Estimates, from a fitted model

Columns: ML-estimated bulk modulus [GPa]; ML-estimated Debye temperature Θ_D [K]; ML-estimated thermal conductivity k [W/(m K)]
Rb₄SiHgBr₁₀, 13.2, 118, 0.287
Na0.4Sr0.6, 10.7, 143, 16.6
tetragonal TiNi$_{12}$ (I4/mmm, tetragonal), 194, 455, 44.2
TmSiPd$_{3}$, 140, 264, 11.4
Mn$_{3}$SiN, 142, 507, 7.7
RuBr2.7I0.3, 17.1, 141, 1.07
GdZnO3, 153, 400, 3.75
intermetallic DyNi₀.₅₅₅Ru₀.₁₈₅Bi₁.₇₆, 78, 181, 8.3
rhombohedral CsGdO$_{2}$ (R$\bar{3}$m, rhombohedral), 77, 285, 2.18
SnRhF$_{7}$, 32.3, 311, 3.42
rhodium(VI) oxide (RhO$_{3}$), 100, 452, 9.9
InSi3Br15, 9.6, 120, 0.58
Pr$_{2}$Te$_{2}$Cl$_{7}$, 29.4, 182, 0.75
La$_{2}$Sb$_{3}$, 58, 221, 5.5
monoclinic HgAgO$_{2}$ (C2/m, monoclinic), 60, 162, 4.09
cubic K$_{0.83}$Cs$_{0.17}$F (Fm$\bar{3}$m, cubic), 30.6, 286, 2.20
Fe$_{0.9}$Mn$_{0.1}$Se, 35.6, 208, 2.83
FeBrO, 32.6, 234, 6.9
CGe$_{6}$N$_{9}$, 130, 538, 13.0
W0.97Bi0.03O3 (P21/c), 55, 335, 5.5
cubic Tl$_{1.85}$Cd$_{0.15}$Mn$_{2}$O$_{7}$ (Fd$\bar{3}$m, cubic), 203, 383, 3.09
orthorhombic YCrSb$_{3}$ (Pbcm, orthorhombic), 80, 231, 7.9
Cs6Er4Bi3Se3Br21, 16.7, 127, 0.289
AlBTa, 214, 509, 35.8